Surrogate-model predictions

Crystal; Theory; Separation work [J/m²]
film of Sr3Ti2O7(001) (I4/mmm) on TlInS2(10-10) (P63/mmc); surrogate r²SCAN+rVV10; 0.55